## CMn2PSc [Cmcm]
ML-r²SCAN results
bulk modulus −V(∂P/∂V): 129 GPa

## Sr2Ca4Ni3P6 [Amm2]
ML-r²SCAN+rVV10 results
Poisson's ratio: 0.25